Estimates, from a fitted model

# ML-estimated band gap [eV]; ML-estimated shear modulus G [gigapascals]; ML-estimated thermal conductivity [W/(m K)]; ML-estimated bulk modulus B [GPa]
zinc manganese phosphide (Zn₀.₃₆Mn₂.₆₄P₂) 1.01 58 5.2 91
ZnSe₀.₉₆S₀.₀₄ 2.66 28.9 8.5 65
rubidium samarium cadmium selenide (RbSmCdSe₃) 2.43 15.4 0.99 26.8
iron nickel oxide (Fe₆Ni₂O₁₁) 1.97 71 8.7 197
EuMgBiF 0.62 25.8 2.22 44.9
Fe₁.₉₂O₀.₇₈N₀.₀₉Br₀.₂₁ 1.43 43.3 3.10 118
GaAs₀.₀₉P₀.₉₁ 2.15 54 31.6 85
CaNb2As6O21 3.64 34.0 2.84 46.4
HNdV2Se6 0.62 22.8 0.69 52
CeSCl₀.₉₅Br₀.₀₅ 2.47 28.8 1.30 62
Ta0.6Cu0.4Se2 0.71 23.7 2.16 48.5
erbium tantalum bismuth oxide (ErTa₂BiO₈) 3.51 70 1.45 145
Cs₀.₁₅Rb₀.₈₅ErZnS₃ 3.28 21.2 1.38 34.7
scandium arsenate 5.57 75 9.3 175
Ag₁.₉₆Zn₀.₉₉Hf₀.₂₈Si₀.₅₉₂Ge₀.₁₄₈Se₄ 1.94 16.5 0.346 51
ordered Mg₀.₇₅Cd₀.₂₅S 4.05 19.1 5.2 60
K2Fe3CuSe6 0.60 11.0 2.21 22.9
SrAs₄Sn₄O₁₅ [P-3c1] 3.57 29.7 2.04 54
LuAl₃B₄O₁₂ 7.35 95 7.3 195
cesium rubidium bismuth bromide (Cs₂.₃Rb₀.₇Bi₂Br₉) 2.62 6.5 0.215 11.5
PrSeBr [P4/nmm] 2.46 20.1 0.95 43.3
zinc manganese oxide (Zn₀.₃Mn₂.₇O₄) 2.26 57 4.22 178
EuErAg₀.₁Cu₀.₉Te₃ 1.22 21.6 0.99 39.0
lanthanum magnesium silver telluride (LaMgAgTe₃) 1.50 20.1 0.82 39.0